BaFeTb2S5 (space group I4/mcm, tetragonal) | ML-r2SCAN | theoretical density: 5.59 g/cm³
LiPaOSe2 (space group Cmcm, orthorhombic) | ML-r2SCAN shifted to the HSE06 gap | static refractive index n(0): 3.04
Co4Rh3Al (space group P4/mmm, tetragonal) | ML-r2SCAN | average interband contribution to Im(ε) in the 800–2500 nm range: 45.8
In4SiS8 (space group C2/m) | ML-r2SCAN | heat capacity per unit mass at constant volume and 298 K: 0.395 kJ/(kg K)